Predictions of a model fitted to DFT for known or invented materials (not first-principles results)

Within ML-r2SCAN meta-GGA, the (010) surface of C2TcO6 in Pnnm is found to have an ionization potential of 7.32 eV.
Within ML-r2SCAN meta-GGA, Sc$_8$MgK$_{10}$GeS$_{20}$ (151) in P2/m is found to have an ionization potential of 4.54 eV.
Within ML-r2SCAN+rVV10, CrTlGeSeS$_3$ (010) in P$\bar{1}$ is found to have an ionization potential of 5.29 eV.
Within ML-r2SCAN meta-GGA, Tl$_2$Sb$_2$O$_9$P$_2$ (12$\bar{2}$) in P1 is found to have an ionization potential of 5.99 eV.
TaLu$_3$S$_7$ (011) in C222$_1$ was studied in ML-r2SCAN meta-GGA, where its ionization potential equals 6.11 eV.
Within ML-r2SCAN+rVV10, Y$_2$TePo$_2$ (0001) in P321 is found to have an ionization potential of 5.61 eV.
Within ML-r2SCAN meta-GGA, FeSrAsO$_5$ (100) in C2/c is found to have an ionization potential of 5.93 eV.
Within ML-r2SCAN meta-GGA, OsRb$_3$H$_7$ (301) in P4$_2$/mnm is found to have an ionization potential of 3.00 eV.
CuAu-ordered AlCuS$_2$ (001) was studied in ML-r2SCAN meta-GGA, where its ionization potential equals 4.92 eV.
CdZn$_2$MgSe$_2$S$_2$ (11$\bar{2}$3) in R3m was studied in ML-r2SCAN+rVV10, where its ionization potential equals 5.94 eV.
The (10-12) surface of K3PaU2O9 in P-3m1 was studied in ML-DFT (PBEsol), where its ionization potential equals 3.21 eV.
Within ML-r2SCAN+rVV10, SnCs$_2$Te$_3$ (310) in C2/m is found to have an ionization potential of 4.47 eV.
Within ML-r2SCAN+rVV10, Sr$_2$O$_2$Br$_2$ (0001) in P$\bar{3}$m1 is found to have an ionization potential of 7.54 eV.
Within ML-r2SCAN+rVV10, AlMg$_2$BiSe$_2$ (11$\bar{2}$0) in P3m1 is found to have an ionization potential of 4.89 eV.
Within ML-r2SCAN meta-GGA, AuCaBaSb (001) in P4/nmm is found to have an ionization potential of 2.59 eV.
Within ML-r2SCAN meta-GGA, ordered Zn$_{0.5}$Cd$_{0.5}$Te (112) in P$\bar{4}$m2 is found to have an ionization potential of 5.47 eV.
Within ML-r2SCAN meta-GGA, C$_{15}$H$_{11}$Cl$_2$NOS (110) in P$\bar{1}$ is found to have an ionization potential of 5.52 eV.
Within ML-r2SCAN+rVV10, AlGa$_2$AsTe$_3$ (010) in Cc is found to have an ionization potential of 5.19 eV.
The (116) surface of NbAs3O10 in I4/mmm was studied in ML-r2SCAN+rVV10, where its ionization potential equals 7.98 eV.
Sn$_2$OF$_5$ (10$\bar{1}$) in C2/m was studied in ML-r2SCAN meta-GGA, where its ionization potential equals 7.96 eV.
TaKB$_2$O$_6$ (010) in Cmc2$_1$ was studied in ML-r2SCAN meta-GGA, where its ionization potential equals 5.92 eV.
The (100) surface of Ba2P6O17 in P21 was studied in ML-r2SCAN+rVV10, where its ionization potential equals 7.56 eV.
MgAg$_2$O$_2$ (310) in Ibam was studied in ML-r2SCAN meta-GGA, where its ionization potential equals 5.12 eV.
Within ML-r2SCAN meta-GGA, the (001) surface of BaCaZnS3 in Cmcm is found to have an ionization potential of 5.05 eV.
Within ML-r2SCAN meta-GGA, the (11-20) surface of NdGaS3 in P61 (remark: 4f levels left out) is found to have an ionization potential of 5.91 eV.
Cd$_2$LiAsF$_2$ (0001) in P$\bar{3}$m1 was studied in ML-r2SCAN+rVV10, where its ionization potential equals 4.40 eV.
Dy$_3$La$_3$I$_2$Cl$_4$O$_6$ (101) in C2 was studied in ML-r2SCAN+rVV10 (remark: 4f levels left out), where its ionization potential equals 5.69 eV.
SnK$_{16}$Ge$_7$Te$_{32}$ (102) in Pnma was studied in ML-r2SCAN+rVV10, where its ionization potential equals 4.26 eV.
Within ML-r2SCAN+rVV10, Ge$_2$TeO$_6$ (10$\bar{1}$) in C2 is found to have an ionization potential of 7.04 eV.
Within ML-r2SCAN meta-GGA, the (132) surface of BeBi2Nb2O9 in Cmc21 is found to have an ionization potential of 6.98 eV.
Within ML-r2SCAN meta-GGA, Lu$_3$ScO$_6$ (010) in Cmc2$_1$ is found to have an ionization potential of 6.26 eV.
Within ML-r2SCAN meta-GGA, PtSbPS$_4$ (31$\bar{1}$) in C2/m is found to have an ionization potential of 5.71 eV.